Q: What does ML-r²SCAN give for Mg₈Se₆Te₇Ti₂ (P2₁/m)?
A: The electronic part of the relative permittivity at the r²SCAN level is 8.3.

Q: What does ML-r2SCAN+rVV10 give for CuAsPSe6 (P-1)?
A: The conduction-band effective mass is 1.77 mₑ.

Task: estimate the ML-r2SCAN with HSE06 band edges result for Zn on Cu's site in LaCuS2 (P21/c) (remark: further charges may be stable).
Answer: (+/0) defect level above the top of the valence band 2.09 eV

Q: What does ML-r2SCAN+rVV10 give for Ba4WN4Cl2 (P21/m) (remark: without LO-TO splitting)?
A: The highest optical phonon frequency at Γ is 936 cm⁻¹.